Surrogate-model predictions

We ran ML-predicted HSE06 on a vacant nitrogen site next to a nitrogen vacancy in β-Si3N4 and found that its pair binding energy for a Fermi level at the conduction band's bottom is -0.78 eV.